Surrogate-model predictions

{"compound": "baddeleyite-type HfO2", "system": "nearest-neighbor pair of interstitial C and Ag at a Hf site", "method": "ML-predicted HSE06", "binding energy (positive if they attract) (Ag_Hf(-3) + C_i(+4) → Ag_Hf–C_i(+1)) [eV]": 4.14}
{"compound": "fluorite CeO2", "system": "As_O-Sn_Ce pair", "method": "surrogate HSE06", "fixed-charge binding energy (q = +1) [eV]": 1.19}
{"compound": "bixbyite In2O3", "system": "substitutional Ag on the In site in the first coordination shell of Ga occupying one In site", "method": "ML-predicted HSE06", "binding energy (positive if they attract) (Ag_In(0) + Ga_In(0) → Ag_In–Ga_In(0)) [eV]": 0.23}
{"compound": "α-Al2O3", "system": "complex of indium on the aluminum site and substitutional zirconium on the aluminum sublattice", "method": "surrogate HSE06", "stabilization energy of the pair in In_Al(-2) + Zr_Al(-1) → In_Al–Zr_Al(-3) [eV]": 0.83}
{"compound": "hexagonal La2O3", "space_group": "P-3m1", "system": "Ti substituting for La beside a F_O substitution", "method": "surrogate HSE06", "complex binding energy, F_O(+1) + Ti_La(0) → F_O–Ti_La(+1) [eV]": 0.23}
{"compound": "C", "space_group": "Fd-3m", "system": "nearest-neighbour configuration of N on the C sublattice and the Be interstitial", "method": "ML-predicted HSE06", "pair binding energy at total charge +1 [eV]": 2.28}
{"compound": "bixbyite Y2O3", "system": "interstitial Cu next to interstitial O", "method": "ML-HSE06", "Fermi-level-dependent binding energy at mid-gap [eV]": 0.79}
{"compound": "bulk 2H-MoS2", "system": "Sn_Mo-H_i pair", "method": "ML-predicted HSE06", "reaction energy gain for Sn_Mo(-2) + H_i(+1) → Sn_Mo–H_i(-1) [eV]": 1.39}
{"compound": "cubic ZnS", "system": "Be on Zn's site next to interstitial H", "method": "ML-HSE06", "E_B (neutral) [eV]": 0.37}
{"compound": "h-BN", "system": "C on N's site next to F on N's site", "method": "ML-HSE06", "binding energy (positive if they attract) (Fermi level at the valence band's top) [eV]": 0.38}
{"compound": "4H-SiC", "system": "extra Na atom between lattice sites and the Mg-on-Si substitution on neighbouring sites", "method": "ML-estimated HSE06", "binding energy of the complex formed via Mg_Si(-2) + Na_i(+1) → Mg_Si–Na_i(-1) [eV]": 1.38}
{"compound": "β-Si3N4", "space_group": "P63/m", "system": "Li on Si's site next to Y on Si's site", "method": "surrogate HSE06", "binding energy (positive if they attract) (Li_Si(-1) + Y_Si(-1) → Li_Si–Y_Si(-2)) [eV]": 0.53}
{"compound": "hafnon, HfSiO4", "system": "complex of substitutional Cd on the Si sublattice and Ge substituting for Hf", "method": "ML-HSE06", "binding energy (positive if they attract) (between neutral defects) [eV]": 0.91}
{"compound": "crystalline InGaZnO4, with Ga and Zn ordered in rows", "system": "first-neighbour pair formed by Ti at a site normally held by In and the Zr-on-In substitution", "method": "surrogate HSE06", "pair binding energy (Ti_In(+1) + Zr_In(+1) → Ti_In–Zr_In(+2)) [eV]": -0.15}
{"compound": "wurtzite ZnO", "space_group": "P63mc", "system": "complex of interstitial Cr and one In atom in place of a host Zn atom at nearest-neighbour separation", "method": "surrogate HSE06", "defect-pair binding energy for In_Zn(+1) + Cr_i(+2) → In_Zn–Cr_i(+3) [eV]": -1.09}
{"compound": "alpha-GaN", "system": "extra F atom between lattice sites next to interstitial Be", "method": "estimated HSE06", "binding energy of the +1 complex [eV]": 1.62}
{"compound": "zinc-blende InP", "space_group": "F-43m", "system": "interstitial lithium beside carbon on the phosphorus site", "method": "ML-predicted HSE06", "complex binding energy with E_F at the valence band's top [eV]": 0.41}
{"compound": "wurtzite AlN", "system": "B_Al-Sn_Al complex", "method": "surrogate HSE06", "complex binding energy with E_F at mid-gap [eV]": 0.21}
{"compound": "cuprite (Cu2O)", "system": "Cu vacancy beside a Zr atom occupying a Cu site", "method": "estimated HSE06", "neutral-state association energy [eV]": 2.34}
{"compound": "α-quartz SiO2", "system": "copper interstitial paired with a hydrogen atom at an interstitial site", "method": "surrogate HSE06", "complex binding energy for total charge -2 [eV]": -0.35}
{"compound": "HfZrO4", "space_group": "Pc", "system": "Ba on Hf's site next to In on Zr's site, an ordered alloy", "method": "ML-predicted HSE06", "binding energy evaluated at the conduction band's bottom [eV]": -0.13}
{"compound": "zinc-blende GaAs", "system": "chlorine interstitial paired with a chromium atom at an interstitial site", "method": "estimated HSE06", "defect-pair binding energy for Cl_i(-1) + Cr_i(+1) → Cl_i–Cr_i(0) [eV]": 0.88}
{"compound": "rock-salt MgO", "system": "N interstitial and Mn occupying one Mg site side by side", "method": "ML-HSE06", "stabilization energy of the pair in Mn_Mg(0) + N_i(0) → Mn_Mg–N_i(0) [eV]": 1.19}
{"compound": "β-Ga2O3", "space_group": "C2/m", "system": "Fe at a site normally held by Ga paired with an extra Be atom between lattice sites at nearest-neighbour distance", "method": "surrogate HSE06", "binding energy (positive if they attract) (between neutral defects) [eV]": 1.52}
{"compound": "wurtzite BeO", "system": "La-on-Be substitution and In substituting for Be on neighbouring sites", "method": "ML-HSE06", "binding energy in the neutral charge state [eV]": 2.58}
{"compound": "monoclinic ZrO2", "space_group": "P21/c", "system": "complex of Y at a site normally held by Zr and Mo at a site normally held by Zr at nearest-neighbour separation", "method": "surrogate HSE06", "charge-conserving binding energy for Mo_Zr(+2) + Y_Zr(-1) → Mo_Zr–Y_Zr(+1) [eV]": 0.55}
{"compound": "rutile GeO2", "system": "single Y atom replacing Ge next to one Ag atom in place of a host Ge atom", "method": "ML-estimated HSE06", "binding energy (positive if they attract) (Ag_Ge(-2) + Y_Ge(-1) → Ag_Ge–Y_Ge(-3)) [eV]": -0.31}
{"compound": "diamond cubic Si", "system": "single Pd atom replacing Si in the first coordination shell of Au at a site normally held by Si", "method": "surrogate HSE06", "charge-neutral pair binding energy [eV]": 1.51}
{"compound": "tetragonal SrTiO3", "system": "C_Ti-Mn_Sr complex", "method": "estimated HSE06", "stabilization energy of the pair in C_Ti(+1) + Mn_Sr(+2) → C_Ti–Mn_Sr(+3) [eV]": 0.35}
{"compound": "SiGe, ordered as zinc blende (the real alloy is random)", "system": "B_Si-S_Si complex", "method": "surrogate HSE06", "binding energy for E_F pinned at the conduction band's bottom [eV]": 0.12}
{"compound": "orthorhombic Si2N2O", "system": "C in place of one N atom next to a Be interstitial", "method": "ML-HSE06", "E_B (neutral) [eV]": 2.37}
{"compound": "germanium", "system": "1NN complex of Sn occupying one Ge site with Fe at an interstitial site", "method": "surrogate HSE06", "charge-conserving binding energy for Sn_Ge(0) + Fe_i(0) → Sn_Ge–Fe_i(0) [eV]": 0}